## SrAg2GeO4 (space group I222)
ML-r2SCAN results
hole mass: 0.9 m_e

## Na2PaNpO6 (space group Fm-3m, #225)
ML-r2SCAN results
hole mass: 4 m_e

## Ag4P3Se4 (space group P-1, #2)
ML-r2SCAN results
hole mass: 1.1 m_e

## PtSeO (space group P2_1/m, #11)
ML-r²SCAN+rVV10 results
hole mass: 0.8 m_e

## GdInS3 (space group P3_2, #145)
ML-r²SCAN+rVV10 results
hole mass: 1.7 m_e

## Na3Rh2BiSe6 (space group C2/m, #12)
ML-r2SCAN results
hole mass: 1.3 m_e

## MnGe2O6 (space group P4_2/mnm, #136)
ML-r²SCAN+U results
hole mass: 1.6 m_e

## Ag2SnCl4 (space group Fmm2, #42)
ML-r²SCAN+rVV10 results
hole mass: 0.9 m_e

## CaAl2Te4 (space group P4/nbm, #125), carriers: holes
ML-HSE06 with spin-orbit coupling where it matters, averaged at 300 K, over all directions results
mean hole mass in HSE06: 0.5 mₑ

## Sc2Te2Se (space group Cc, #9)
ML-r²SCAN+rVV10 results
hole mass: 0.3 m_e

## FrNa2VSe4 (space group Pccn, #56)
ML-r²SCAN+rVV10 results
hole mass: 1.6 m_e

## La4O4S3 (space group Amm2, #38)
ML-r2SCAN results
hole mass: 1.4 m_e